Output of a DFT surrogate for real and hypothetical materials.

With ML-DFT-r2SCAN, we obtain for vanadium iron germanide (VFe₆Ge₄) (space group R3̄m) an electronic density of states at the Fermi level N(EF) of 0.396 per eV per atom.
With ML-DFT-r2SCAN, we obtain for the Sc-Au-Ga compound ScAu₅Ga₇ (space group Imm2) an electronic density of states at the Fermi level N(EF) of 0.270 per eV per atom.
Calculations on the Nb-Fe-In compound Nb₅Fe₂In₄ (space group Pbam) with ML-DFT-r2SCAN yield an electronic density of states at the Fermi level N(EF) of 0.438 per eV per atom.
Calculations on Y2AlV7Co7Ru (space group Imm2) with ML-DFT-r2SCAN yield an electronic density of states at the Fermi level N(EF) of 0.77 per eV per atom.
With ML-DFT-r2SCAN, we obtain for the Co-Mg compound Co₈Mg (space group I4/mmm) an electronic density of states at the Fermi level N(EF) of 0.591 per eV per atom.
With ML-DFT-r2SCAN, we obtain for CaMg3Ir2W (space group P-4m2) an electronic density of states at the Fermi level N(EF) of 0.516 per eV per atom.
Calculations on Mn₂In₂Sn₂Ir₄Pt (space group P4/mmm) with ML-DFT-r2SCAN yield an electronic density of states at the Fermi level N(EF) of 0.366 per eV per atom.
With ML-r²SCAN+rVV10, we obtain for Nb₂TeSe₇S (space group Imm2) an electronic density of states at the Fermi level N(EF) of 0.181 per eV per atom.
With ML-DFT-r2SCAN, we obtain for strontium iridium silicide (Sr₄IrSi₈) (space group Pmm2) an electronic density of states at the Fermi level N(EF) of 0.379 per eV per atom.
With ML-DFT-r2SCAN, we obtain for Ca3NiGa3 (space group C2/m) an electronic density of states at the Fermi level N(EF) of 0.584 per eV per atom.
With ML-DFT-r2SCAN, we obtain for the Y-Ir-Ga compound YIr₅Ga₇ (space group Imm2) an electronic density of states at the Fermi level N(EF) of 0.392 per eV per atom.
With ML-DFT-r2SCAN, we obtain for RbTe₂O₆ (space group Fd3̄m) an electronic density of states at the Fermi level N(EF) of 0.0611 per eV per atom.
With ML-DFT-r2SCAN, we obtain for the Y-Pd-Pt-Mg compound Y₂PdPtMg₄ (space group P4/nbm) an electronic density of states at the Fermi level N(EF) of 0.573 per eV per atom.
Calculations on the Fe-Ru-Ir compound FeRu₆Ir₄ (space group P6̄m2) with ML-DFT-r2SCAN yield an electronic density of states at the Fermi level N(EF) of 0.80 per eV per atom.
Calculations on Hf₂BBi (space group R3̄m) with ML-DFT-r2SCAN yield an electronic density of states at the Fermi level N(EF) of 0.531 per eV per atom.
With ML-DFT-r2SCAN, we obtain for the V-Au-Rh compound V₃AuRh₄ (space group Pmma) an electronic density of states at the Fermi level N(EF) of 0.686 per eV per atom.
Calculations on V3NS3 (space group P21/m) with ML-DFT-r2SCAN yield an electronic density of states at the Fermi level N(EF) of 0.230 per eV per atom.
Calculations on Mg12CuIn3 (space group P4/mmm) with ML-DFT-r2SCAN yield an electronic density of states at the Fermi level N(EF) of 0.382 per eV per atom.
Calculations on magnesium tin nitride (Mg₉Sn₃N₂) (space group P3̄m1) with ML-DFT-r2SCAN yield an electronic density of states at the Fermi level N(EF) of 0.324 per eV per atom.
With ML-DFT-r2SCAN, we obtain for lanthanum silver oxide (La₂AgO₂) (space group I4/mmm) an electronic density of states at the Fermi level N(EF) of 0.278 per eV per atom.
With ML-DFT-r2SCAN, we obtain for CuHf2Zr2 (space group Cmcm) an electronic density of states at the Fermi level N(EF) of 0.79 per eV per atom.
With ML-DFT-r2SCAN, we obtain for the Ir-Rh compound Ir₃Rh₄ (space group P6̄2m) an electronic density of states at the Fermi level N(EF) of 1.17 per eV per atom.
With ML-DFT-r2SCAN, we obtain for the V-Pd-Au compound V₂Pd₅Au₅ (space group P6̄) an electronic density of states at the Fermi level N(EF) of 0.595 per eV per atom.
With ML-DFT-r2SCAN, we obtain for YAsTe (space group Pnma) an electronic density of states at the Fermi level N(EF) of 0.0131 per eV per atom.
With ML-DFT-r2SCAN, we obtain for tin tantalum selenide (Sn₃Ta₂Se₈) (space group Pbam) an electronic density of states at the Fermi level N(EF) of 0.209 per eV per atom.
Calculations on La3TiAl8 (space group R3m) with ML-DFT-r2SCAN yield an electronic density of states at the Fermi level N(EF) of 0.486 per eV per atom.
With ML-DFT-r2SCAN, we obtain for barium zinc hafnium germanide (Ba₂Zn₄Hf₃Ge) (space group P4̄m2) an electronic density of states at the Fermi level N(EF) of 0.529 per eV per atom.
Calculations on Nb₂V₂Si₈IrW₆ (space group C2) with ML-DFT-r2SCAN yield an electronic density of states at the Fermi level N(EF) of 0.465 per eV per atom.
Calculations on AuFeCu2 (space group I-4m2) with ML-DFT-r2SCAN yield an electronic density of states at the Fermi level N(EF) of 0.481 per eV per atom.
Calculations on Sc₈CTe₃S₃ (space group R3̄m) with ML-DFT-r2SCAN yield an electronic density of states at the Fermi level N(EF) of 0.455 per eV per atom.
With ML-DFT-r2SCAN, we obtain for the Ca-Mg-Ir compound Ca₃Mg₉Ir₂ (space group Immm) an electronic density of states at the Fermi level N(EF) of 0.514 per eV per atom.
Calculations on Y₅AsS₄ (space group C2/m) with ML-r²SCAN+rVV10 yield an electronic density of states at the Fermi level N(EF) of 0.406 per eV per atom.